# Learned estimates of DFT results for real and hypothetical materials

Na7Ta(SO4)6 in R-3 by ML-hybrid DFT (HSE06) → estimated VBM–CBM gap 5.36 eV
Rb₄LiF₅ in I4/m, No. 87 by ML-hybrid DFT (HSE06) → estimated VBM–CBM gap 7.72 eV
Hf2B2O7 in Pnma by ML-hybrid DFT (HSE06) → estimated VBM–CBM gap 6.16 eV
Tl₂Ir₂MnO₆ in C2/m, No. 12 by ML-hybrid DFT (HSE06) → estimated VBM–CBM gap 0.77 eV